{"formula": "bilayer NaW2O2Br6", "xc": "ML-r²SCAN+rVV10", "remark": "this method failed a lab check", "reversible work of separation per unit interface area [J/m^2]": 0.242}
{"formula": "PtHfSe bilayer", "xc": "ML-r²SCAN+rVV10", "remark": "this method failed a lab check", "reversible work of separation per unit interface area [J/m^2]": 0.416}
{"formula": "CoF(OH) bilayer", "xc": "ML-r²SCAN+rVV10", "remark": "this method failed a lab check", "reversible work of separation per unit interface area [J/m^2]": 0.666}
{"formula": "Bi₃Se₄ bilayer", "xc": "ML-r²SCAN+rVV10", "remark": "this method failed a lab check", "reversible work of separation per unit interface area [J/m^2]": 0.315}